Estimates, from a fitted model

compound | ML-estimated elastic constant C11 [GPa]
La₀.₄₄Bi₁.₅₆Te₃ 71
Ni₀.₉Mn₀.₁ 250
MnAlZn₂ 140
HfAlCu₂ 180
Ca₃AlPO₃ 180
Rb₀.₀₁K₀.₉₉I 27
LaAlO2.25Se0.75 240
Cu₀.₉₃Au₀.₀₇ 180
V₀.₅₇Ni₁.₄₃ 300
Zr3Sn3Pd2 200
KCl0.52Br0.48 38
Ge0.7Sn0.3 110
Ni₀.₉₇Co₀.₀₃O₂H₂ 160
Nb₀.₄Mo₀.₆ 390
InSnRh2 220
Fe2.925Ca0.081Mg0.0621Ni0.0069Al1.9Si3O12 300